Estimates for ideal, clean interfaces

ML-estimated r2SCAN+rVV10 predicts that Hf₅Ge₃(101̄0) (P6₃/mcm) deposited on Yb(110) (Fm3̄m) has a work of separation W_sep of 2.02 J m-2.
ML-estimated r2SCAN+rVV10 gives Ta₂O₅(110) (C2/c) deposited on BP(110) (F4̄3m) a work of separation W_sep of 0.83 J m-2.
ML-estimated r2SCAN+rVV10 gives C2/c LuNbO4(010) on Cmcm Ca3VN3(100) a work of separation W_sep of 1 J m-2.
ML-estimated r2SCAN+rVV10 gives P6/mmm NdGa2(10-11) on Pnma LaInO3(100) (remark: this method failed a lab check: work of separation) a work of separation W_sep of 1.88 J m-2.